A fitted model's guesses for materials that may not exist

ML-HSE06 predicts that InMo3F12 (indium molybdenum fluoride) [R-3] has an electronic permittivity of 2.52. ML-HSE06 predicts that F6GeZr [Fm-3m] has an electronic permittivity of 2.24. ML-HSE06 predicts that ordered Cs0.5Rb0.5Bi [P2_12_12_1] has an electronic permittivity of 8.2. ML-r²SCAN gives Bi10Br10O9Pd [P-4] an electronic permittivity of 6.05. ML-HSE06 gives SrHI [P4/nmm] an electronic permittivity of 4.03. ML-r²SCAN predicts that Mg3Cd2Co10Sn5Se20 [Pmna] has an electronic permittivity by r2SCAN of 12.8. ML-HSE06 gives C6H14MgN8O14 [P-1] an electronic permittivity of 2.62. ML-r²SCAN predicts that AsBaHfO8P [C2/c] has an electronic permittivity of 3.02. ML-B3LYP predicts that NiZnS2 (nickel zinc sulfide) [P-4m2] has an electronic permittivity of 6.98. ML-HSE06 gives SrPdRuS6 (strontium palladium ruthenium sulfide) [P312] an electronic permittivity of 10.1. ML-HSE06 predicts that C14H12O4 [P-1] has an electronic permittivity of 2.96. ML-r²SCAN predicts that Cd7NiHg8Se16 (cadmium nickel mercury selenide) [Pmn2_1] has an electronic permittivity of 9.9.